Estimates for ideal, clean interfaces

compound  functional  interface separation energy [J/m^2]
film of P21/m Pt6Si5(001) on R-3m Bi(01-12)  surrogate r2SCAN+rVV10  1.6